{"compound": "Ga4TiO8", "space_group": "C2/m, no. 12", "method": "ML-r2SCAN", "α_e [Å³ per formula unit]": 17.4}